Surrogate-model predictions for real and hypothetical materials (not simulated directly):

We ran ML-OFR2 on MnNi₅ (Cmmm) and found that its formation energy per atom is -0.09 eV atom⁻¹.
We ran ML-r2SCAN+rVV10 on Cu4BiTeO (C2/m) and found that its formation energy per atom is -0.23 eV atom⁻¹.